Estimates, from a fitted model

# ML-estimated cell parameter a [nm]; ML-estimated enthalpy of formation from the elements [eV atom⁻¹]; ML-estimated volume per atom [Å³]
Cs1.8Rb0.2SnCu3F12 [R-3m], 0.770 -2.4 16.52
NaZn2BBr2O3 [R32], 0.5004 -1.9 20.6
NbNd2O2 [I4/mmm], 0.3866 -2.4 17.51
YbTlTm4 [F-43m], 0.882 -0.26 30.2
ScSi3Pt5 [P63/m], 0.953 -0.9 15.16
ScH3 [P-3c1], 0.5728 -0.52 7.82
NaSr3S6P [R-3c], 1.106 -1.7 24.0
Fe1.56PRh0.44 [P-62m], 0.678 -0.53 11.68
CsLaO2 [R-3m], 0.3666 -2.9 21.2
Ba2LiOBr3N2 [Fd-3m], 0.894 -1.8 24.2
CoInO6Pr2 [R-3], 0.6044 -2.7 12.39
MgSnF6 [R-3], 0.5296 -3.2 13.46
Er2Mn3N5 [P4/mnc], 0.4283 -1.1 11.32
Sc0.55Ir2In1.45 [Fm-3m], 0.658 -0.52 16.50
VSnO3 [Pm-3m], 0.4363 -2.1 12.54
Cd0.92Ba0.08Se [F-43m], 0.724 -0.8 28.3
Zn3PCl3 [I4132], 1.062 -1.1 22.3
Pd0.2Zr0.8PtGa [P-62c], 0.836 -1.0 16.76
BaTi0.7Mn0.3O3 [R-3m], 0.5311 -3.2 13.07
Sr3InN [Pm-3m], 0.5181 -0.65 28.8
Ta0.04Ti2.96AlC2 [P63/mmc], 0.3051 -0.8 12.75
Cd2GeSiP4 [I-4], 0.5662 -0.23 21.6
TiNbAlN [P63/mmc], 0.3036 -1.1 13.34
LaO0.28F0.72BiS2 [P4/nmm], 0.4018 -2.0 22.7